Properties predicted by machine learning.

monolayer SnSe on Ti3C2Cl2 | ML-r²SCAN+rVV10 | W_ad (unrelaxed) 0.28 J m-2
monolayer BiOI/VN(100) interface | ML-r²SCAN+rVV10 | W_ad (unrelaxed) 0.39 J m-2
monolayer WSe₂/ZrC(100) interface | ML-r²SCAN+rVV10 | W_ad (unrelaxed) 0.49 J m-2
monolayer WSSe (Se side down) on Ag(111) | ML-r²SCAN+rVV10 | W_ad (unrelaxed) 0.61 J m-2
monolayer ZrNCl/Cu₃Au(111) interface | ML-r²SCAN+rVV10 | W_ad (unrelaxed) 0.35 J m-2
monolayer SnS₂/Pb(110) interface | ML-r²SCAN+rVV10 | W_ad (unrelaxed) 0.53 J m-2
monolayer WSSe (Se side down)/RhTe₂ interface | ML-r²SCAN+rVV10 | W_ad (unrelaxed) 0.31 J m-2
monolayer MoTe₂/MoSi₂(110) interface | ML-r²SCAN+rVV10 | W_ad (unrelaxed) 0.92 J m-2
monolayer ZrS2 on Ni(100) | ML-r²SCAN+rVV10 | W_ad (unrelaxed) 2.08 J m-2
monolayer arsenene/Au(110) interface | ML-r²SCAN+rVV10 | W_ad (unrelaxed) 1.00 J m-2
monolayer phosphorene/Mo(111) interface | ML-r²SCAN+rVV10 | W_ad (unrelaxed) 5.60 J m-2
monolayer GaSe/Nb₂CS₂ interface | ML-r²SCAN+rVV10 | W_ad (unrelaxed) 0.28 J m-2
monolayer ZrNCl/PdTe₂ interface | ML-r²SCAN+rVV10 | W_ad (unrelaxed) 0.20 J m-2
monolayer arsenene on Cr(100) | ML-r²SCAN+rVV10 | W_ad (unrelaxed) 4.87 J m-2
monolayer GeSe on TiS2 | ML-r²SCAN+rVV10 | W_ad (unrelaxed) 0.38 J m-2
monolayer TiS₃/NiSi₂(111) interface | ML-r²SCAN+rVV10 | W_ad (unrelaxed) 0.62 J m-2